Estimated by a model fitted to DFT

| compound | space group | case | theory | remark | result |
|---|---|---|---|---|---|
| diamond cubic Si | Fd-3m | nearest-neighbor pair of an extra, interstitial sodium atom and zinc substituting for silicon | ML-HSE06 | - | energy gain upon Zn_Si(-2) + Na_i(+1) → Zn_Si–Na_i(-1) 1.12 eV |
| wurtzite AlN | - | +2 state of Cr atom at an interstitial site | ML-estimated HSE06 | - | migration barrier 2.38 eV |
| 4H-SiC | P63mc | 1NN complex of O on the C sublattice with Cu at an interstitial site | ML-HSE06 | - | binding energy of the pair in charge state +3 -0.93 eV |
| CuAu-I ordered InGaAs2 | P-4m2 | one Ta atom in place of a host Ga atom next to Si occupying one In site, an ordered alloy | surrogate HSE06 | - | binding energy (positive if they attract) (Si_In(+1) + Ta_Ga(+1) → Si_In–Ta_Ga(+2)) -0.22 eV |
| Hf0.5Zr0.5O2 in hafnia's polar orthorhombic form, with Hf and Zr in alternate (001) planes | - | B_Hf-N_O complex | ML-predicted HSE06 | shallow levels aren't counted | +2/+1 transition level relative to the CBM (downward) 3.16 eV |
| hexagonal La2O3 | P-3m1 | O monovacancy and the C_O substitutional defect side by side | ML-HSE06 | shallow levels aren't counted | thermodynamic charge transition level (+4/+2) from the valence band 2.74 eV |
| rhombohedral LaAlO3 | - | chlorine interstitial beside zirconium substituting for lanthanum | ML-estimated HSE06 | - | complex binding energy, Zr_La(+1) + Cl_i(+2) → Zr_La–Cl_i(+3) 0.38 eV |
| monoclinic HfO2 | - | calcium at a hafnium site next to calcium on the hafnium site | estimated HSE06 | - | charge-neutral pair binding energy 0.58 eV |
| α-quartz SiO2 | - | Be_Si-Si_i pair | surrogate HSE06 | shallow levels aren't counted | thermodynamic charge transition level (0/-1) from the valence band 5.77 eV |
| cubic Sc2O3 | - | N interstitial next to one Na atom in place of a host Sc atom | estimated HSE06 | - | charge-conserving binding energy for Na_Sc(-2) + N_i(+1) → Na_Sc–N_i(-1) 1.24 eV |
| α-Ge | - | Te_Ge-V_Ge complex | estimated HSE06 | shallow levels aren't counted | (+1/0) level measured from the valence band maximum 0.02 eV |
| diamond | - | 1NN complex of Al substituting for C with a single N interstitial | ML-estimated HSE06 | shallow levels aren't counted | ε(+2/+1) referenced to the valence band edge 0.08 eV |
| zinc-blende GaSb | - | In_Ga substitutional defect as a nearest neighbour of Ca occupying one Ga site | surrogate HSE06 | - | binding energy (attraction positive) for Ca_Ga(-1) + In_Ga(0) → Ca_Ga–In_Ga(-1) -0.05 eV |
| zinc-blende SiGe | F-43m | H interstitial beside a Cu_Si substitution, an ordered alloy | estimated HSE06 | shallow levels aren't counted | -1/-2 thermodynamic level (from VBM) 0.8 eV |
| Al2O3 | R-3c | Zn hopping via vacancies, corundum, on Al's site, paired with a vacancy of Al, charge -3 | ML-predicted HSE06 | - | long-range migration barrier 2.37 eV |
| bixbyite In2O3 | - | complex of As at a site normally held by O and an extra Cu atom between lattice sites at nearest-neighbour separation | estimated HSE06 | shallow levels aren't counted | energy of the +2/+1 transition below the conduction band bottom 1.13 eV |
| Si3N4 | P63/m | interstitial Mn atoms, q = +1, β-phase | surrogate r2SCAN | - | migration barrier 0.24 eV |
| bulk hexagonal BN | - | Na_B-Se_N pair | estimated HSE06 | - | complex binding energy, Na_B(0) + Se_N(+1) + h⁺ → Na_B–Se_N(+2) 2.25 eV |
| zircon-type HfSiO4 | - | As-on-Si substitution with As at a site normally held by Hf as its nearest neighbour | ML-predicted HSE06 | shallow levels aren't counted | location of ε(+2/0) above the valence band edge 3.19 eV |
| monoclinic ZrO2 | - | nearest-neighbor pair of a W atom occupying a Zr site and Ge substituting for Zr | surrogate HSE06 | - | binding energy (positive if they attract) (between neutral defects) 0.2 eV |
| rutile SnO2 | P42/mnm | Li at an interstitial site as a nearest neighbour of one Br atom in place of a host O atom | surrogate HSE06 | - | defect-pair binding energy for Br_O(+1) + Li_i(+1) → Br_O–Li_i(+2) -0.21 eV |
| cubic Y2O3 | Ia-3 | Be_Y-Se_O complex | ML-predicted HSE06 | - | binding energy (positive if they attract) (Be_Y(-1) + Se_O(0) → Be_Y–Se_O(-1)) 1.33 eV |
| zinc-blende AlAs | - | Nb on Al moving with a neighbouring V_Al [-1] | ML-predicted r2SCAN | - | hopping barrier for long-range diffusion 2 eV |
| TiC | Fm-3m | vacancy-mediated arsenic diffusion, rock-salt, on C's site, paired with a vacancy of C | surrogate r2SCAN | - | diffusion barrier 4.51 eV |